Machine-learning estimates, not calculations

Crystal	Method	Work of separation [J/m²]
TiSi₂(111) [Fddd] grown on Ni₂Ge(101) [Pnma]	surrogate r²SCAN+rVV10	3.02
Pt(110) [Fm-3m] grown on Sn(100) [I4₁/amd]	surrogate r²SCAN+rVV10	3.69
Y₃Ge₄(001) [Cmcm] grown on ZrB₁₂(100) [Fm-3m]	surrogate r²SCAN+rVV10	2.63
Pm-3m NdCd(110) on I4/mcm CoSn2(100)	surrogate r²SCAN+rVV10	1.85